Estimates, from a fitted model

For each compound: ML-estimated Debye temperature Θ_D [K]; ML-estimated thermal conductivity [W/(cm K)]; ML-estimated indentation hardness [GPa]
C₆H₄O₄NCuCl, 290, 0.0205, 2.64
Sb₃.₆As₀.₄, 200, 0.088, 0.84
lithium palladium silicide LiPd₂Si₂, 310, 0.367, 6.6
titanium aluminum boride Ti₂AlB, 630, 0.325, 8.6
Ge₀.₀₂Au₀.₉₈, 160, 1.52, 1.21
GaSi₃Pt, 360, 0.250, 8.5
zirconium titanium selenide Zr₀.₈Ti₀.₂Se₂, 220, 0.0310, 1.62
barium manganese fluoride BaMnF₆ (R3̄, rhombohedral), 290, 0.0194, 2.23